Estimates, from a fitted model

For each compound: ML-estimated thermal conductivity [W/(m K)]; ML-estimated average volume per atom [Å³]; ML-estimated polycrystalline bulk modulus [GPa]; ML-estimated highest zone-center phonon frequency [meV]
Al0.6B0.4N | 25.2, 9.0, 232, 134
Al3Sb4Ni3 | 32.2, 18.5, 98, 37.4
La3SiBi5 | 8.2, 30, 59, 32.0
BiPrS3 | 0.69, 24, 61, 37.2
zinc metagermanate | 7.2, 10.1, 195, 88.7
NbCu3Se0.08S3.92 | 3.80, 20, 43.2, 53.5
Sn2Cs5Cl9 | 0.442, 37, 12.8, 22.4
AgSe2Y | 1.00, 25, 54, 24.5
Sc0.74Yb1.26Si2O7 | 4.21, 12.2, 157, 133
ordered K0.5Rb0.5I | 1.54, 47, 11.4, 12.4
AlCr2W | 23.5, 13.4, 202, 47.8
K0.7Na0.3B5.67 | 30.4, 10.6, 125, 153
SiNiS | 8.5, 14.1, 129, 56.5
Bi2Se2S | 1.07, 28, 44.0, 26.6
Li3BAs2 | 4.89, 18.1, 27.3, 116
Co12Ho2TeAs8 | 2.62, 14.2, 146, 38.7
Na2ZrS3 | 1.97, 21, 40.6, 40.9
La2.5Sr0.5Te4 | 0.85, 32, 53, 20.2
potassium calcium trifluoride | 4.44, 16.8, 50, 46.6
GdHS | 3.69, 16.0, 89, 106
Mg2BaAs2 | 4.95, 27, 44.8, 33.8
ordered Na1.5Li1.5As | 2.85, 20, 28.1, 44.8
Bi2Cs3Br6Cl3 (P-3m1) | 0.225, 37, 13.2, 30.4
SiSnO4 | 19.6, 11.6, 133, 129
In2CuSe4 | 2.47, 26, 38.0, 26.8
Rb12H14S (P-1) | 1.66, 25, 11.6, 123
CoHfAs | 6.3, 14.9, 176, 35.5
Cs3N7 (Pbca) | 1.35, 24, 17.2, 270
K2.88Rb0.12BP2 | 1.60, 30, 18.4, 135
GaEr2Ge2SbO11 | 2.42, 12.1, 152, 109
Tb2Sb7Ni12 | 10.4, 16.0, 131, 33.1
CrGeSe3 | 2.78, 22, 41.0, 43.0